Rough figures, taken from calculations and perturbed at random.

As for Pm-3n Nb3Pt(110) on Fm-3m PbSe(110) (remark: this method failed a lab check: a barrier's change between two metals on one substrate), the p-type Schottky barrier with approximate r2SCAN+rVV10 with HSE06 band edges comes out at about 0.9 eV.
For Mg on Hf's site next to Y on Hf's site in HfZrO4 (Pc, an ordered alloy) (remark: the host may rearrange around Mg_Hf–Y_Hf(+1); Mg_Hf–Y_Hf can rearrange into a lower defect), the (+/0) thermodynamic transition level above the valence band edge at the approximate DFT-HSE06 level of theory is about 0.9 eV.
For Ti(0001) on VB(101) (CrB structure) (remark: this method failed its lab check), the work of separation (WoS) expected from approximate r2SCAN+rVV10 is 4.91 J m-2.
With approximate r2SCAN+rVV10 with HSE06 band edges, the conduction band offset (top layer relative to the bottom layer) for the 2D heterostructure PtSTe/GaSe is -0.92 eV.
In this work, the (2+/0) thermodynamic transition level above the valence band edge for Sn on Si's site next to a vacancy of O in alpha-quartz SiO2 (P3221) (remark: Sn_Si–v_O(+2) may not be converged) at the approximate PBE0 level is 2.31 eV.
Approximate DFT-HSE06 predicts the partitioning energy (bulk In₀.₅Al₀.₅As minus bulk In₀.₅Ga₀.₅As) for Sc in place of Al, Ga or In at the interface of In0.5Al0.5As on In0.5Ga0.5As(001) (1.44×10¹⁴ per cm²) to be about -0.1 eV.
If approximate DFT-HSE06 is used for Liᵢ migration in gallium nitride (GaN) (+1 charge state), the resulting ΔEm ([0 0 1] direction) is 1.39 eV.
At the approximate HSE06+SOC level, the shift in the Schottky barrier for electrons for Ga for Si in plane 3 (site 1, with 2 Ge and 2 Si as neighbours) at a contact of amorphous Ti0.50(Si,Ge)0.50 on Si0.5Ge0.5, wide sample 1 is about 0.33 eV.
The p-type Schottky barrier that approximate r2SCAN with HSE06 band edges assigns to the interface between ScSn₂ and AlGaSb₂ (001) (remark: this method failed its lab check) is 1.0 eV.
The predicted conduction band offset (second layer relative to the first layer) for the InAs/Hg₀.₃₁₂₅Cd₀.₆₈₇₅S₀.₃₇₅Se₀.₆₂₅ heterojunction, pseudomorphic on InAs(110) (remark: this method failed a lab check: barrier for electrons), using approximate HSE06+SOC, is about 0.0 eV.
The predicted partitioning energy (bulk Al₀.₅Ga₀.₅As minus bulk GaAs) for Zn incorporated on Al or Ga sites at the Al₀.₅Ga₀.₅As/GaAs(001) heterojunction interface (1.56×10¹⁴ atoms/cm²), using approximate DFT-HSE06, is about 0.31 eV.
